According to ML-r2SCAN, a dilute Mg solute in W (space group Im-3m) has a dissolution energy from the elemental solute of 1.34 eV. According to ML-r2SCAN, rhombohedral CsMgAsO4 (space group R-3) has a shear elastic modulus of 22.4 GPa. According to ML-r2SCAN and r2SCAN+rVV10, orthorhombic K2NaAg3S3 (space group Pmc21) has an ε_inf of 5.15. According to ML-r2SCAN, tetragonal CrTeAt (space group I41md) has a CBM effective mass of 0.91 m0. According to ML-r2SCAN, orthorhombic ErNiAl4 (space group Cmcm) has a plasma frequency ωp of 4.46 eV. At the ML-HSE06 level, orthorhombic Sn4RhTaO8 (space group Cmmm) shows an ε_inf of 6.15. According to ML-HSE06 with spin–orbit coupling, the interface of Al0.4375Ga0.5625As0.9375Sb0.0625 with germanium, strained to Si0.875Sn0.125 (110) (remark: this method failed a lab check) has a conduction band lineup (Ge measured from Al0.4375Ga0.5625As0.9375Sb0.0625) of -0.24 eV. According to an ML model of the study of adsorption in HSE06+D4 (starting from r2SCAN's structures), the (001) surface of ZnIn8Ga5Pt5 (space group Cmcm) has an adsorption energy ΔE_H calculated with HSE06+D4 of -0.13 eV.